Estimates, from a fitted model

# ML-estimated electrical resistivity [μΩ cm]; ML-estimated volume per atom [Å³/atom]; ML-estimated formation enthalpy [eV/atom]
Pd2Br | 65 18.85 -0.25
MnOPY | 430 15.94 -2.19
TaIrP | 240 14.29 -0.76
Ni2P2Zn | 28 13.06 -0.47
FePt0.83Ni0.17 | 12 13.39 -0.21
Ge2V | 110 14.89 -0.17
PrSb3V (Pbcm, no. 57) | 100 24.3 -0.67
Co3In7 | 43 18.96 -0.06